Estimated by a model fitted to DFT

Calculations on R-3m Bi(01-12) deposited on Fm-3m ScB12(100) with ML-r²SCAN+rVV10 yield a work of separation W_sep of 1.28 J/m2.
With ML-r²SCAN+rVV10, we obtain for the TiAl(101)–diamond-structured C(111) interface (remark: this method failed its lab check) a work of separation W_sep of 2.19 J/m2.
Calculations on P-421m BaSe3(001) deposited on Pnma LaBO3(101) with ML-r²SCAN+rVV10 yield a work of separation W_sep of 0.53 J/m2.
Calculations on P63/mmc Ti(0001) deposited on I4/mcm SrS2(001) with ML-r²SCAN+rVV10 (remark: this method failed a lab check: work of separation) yield a work of separation W_sep of 3.46 J/m2.
With ML-r²SCAN+rVV10, we obtain for P63/mmc Sr(10-10) deposited on Fm-3m Al(111) a work of separation W_sep of 1.42 J/m2.
With ML-r²SCAN+rVV10, we obtain for C2/m Ti8Se3(001) deposited on R-3c InF3(11-20) (remark: this method failed a lab check: work of separation) a work of separation W_sep of 2.8 J/m2.
Calculations on the TiAl(101)–HfSi(111) interface with ML-r²SCAN+rVV10 (remark: this method has passed no lab check, and failed one on pairs that react) yield a work of separation W_sep of 3.08 J/m2.
With ML-r²SCAN+rVV10, we obtain for Pd(001) on Sc-ended ScB2(11−21) (aluminium diboride structure) (remark: this method has passed no lab check, and failed one on pairs that react) a work of separation W_sep of 3.87 J/m2.
With ML-r²SCAN+rVV10, we obtain for I4/m Nb4N5(001) deposited on I4/mmm SrO2(001) (remark: this method failed a lab check: work of separation) a work of separation W_sep of 1.87 J/m2.
Calculations on Fm-3m LaTe(100) deposited on Pbam Y4C5(010) with ML-r²SCAN+rVV10 yield a work of separation W_sep of 1.66 J/m2.
Calculations on P63/mmc Nb2AlC(0001) deposited on Pm-3n Cr3Si(111) with ML-r²SCAN+rVV10 yield a work of separation W_sep of 5.48 J/m2.
Calculations on P63/mmc V2AlC(0001) deposited on Pmmn Cu3Al(100) with ML-r²SCAN+rVV10 yield a work of separation W_sep of 4.21 J/m2.
Calculations on P63/mcm Zr5Ge3(10-10) on Fm-3m Rb2PtCl6(110) with ML-r²SCAN+rVV10 (remark: this method failed a lab check: work of separation) yield a work of separation W_sep of 2.34 J/m2.
Calculations on the Sc(0001)–NbN(001) interface with ML-r²SCAN+rVV10 (remark: this method has passed no lab check, and failed one on pairs that react) yield a work of separation W_sep of 3.19 J/m2.
Calculations on F-43m ZnTe(110) deposited on Fm-3m BaF2(110) with ML-r²SCAN+rVV10 yield a work of separation W_sep of 0.57 J/m2.
With ML-r²SCAN+rVV10, we obtain for P4/mmm BaNb4O6(001) deposited on I-42d AgGaS2(101) (remark: this method failed a lab check: work of separation) a work of separation W_sep of 0.87 J/m2.